crystal; symmetry; system; functional; remark; result
orthorhombic SrCO₃(001) on a cubic AlAs(110) substrate; -; -; ML-r2SCAN+rVV10 with HSE06 band edges; -; valence-band offset (SrCO₃ minus AlAs) -2.82 eV
Ge(110) covered by Sc₃In; -; -; ML-r2SCAN with HSE06 band edges; this method failed a lab check; n-type barrier height 0.47 eV
amorphous Al84La16 oxide; -; -; ML-r2SCAN+rVV10; a learned potential made the glass; Young modulus 128 GPa
Ce1 Co1 O4 Rb2; I4̄, tetragonal; -; ML-PBEsol+U; -; static εr 15.8
Ag1 Br2; Pa3̄, cubic; (100) slab; ML-DFT (r2SCAN); -; WF 6.08 eV
CsSr3SbO6; R-3c; (01-15) surface; ML-r2SCAN+rVV10; -; IP 3.60 eV
Ce1 Pt8; I4/mmm, tetragonal; neutral platinum vacancy defect, Pt-rich conditions; ML-DFT (r2SCAN); -; formation enthalpy 0.40 eV
tetragonal InGaAs₂(112) [zincblende (110)] on a cubic SrTiO₃(110) substrate; -; -; ML-r2SCAN+rVV10 with HSE06 band edges; -; valence-band offset (InGaAs₂ minus SrTiO₃) 3.16 eV
junction between In₀.₁₂₅Al₀.₄₃₇₅Ga₀.₄₃₇₅N and AlN, (101̄0) orientation, at the in-plane lattice constant of GaN; -; -; ML-HSE06+SOC; this method failed a lab check; conduction-band offset (AlN minus In₀.₁₂₅Al₀.₄₃₇₅Ga₀.₄₃₇₅N) 1.12 eV
junction between BiLuO₃ and LaAl₀.₅Ga₀.₅O₃, (001) orientation, at the in-plane lattice constant of PbHfO₃; -; -; an ML model of a dielectric-dependent hybrid+SOC; this method failed a lab check; valence-band offset (BiLuO₃ minus LaAl₀.₅Ga₀.₅O₃) 0.87 eV
Ni(111) on NaF(001) (rock salt structure); -; -; ML-r2SCAN+rVV10 with HSE06 band edges; -; n-type barrier height 4.02 eV
Ag1 Ca2 Pd2; Immm, orthorhombic; (010) slab; ML-DFT (r2SCAN); -; WF 3.37 eV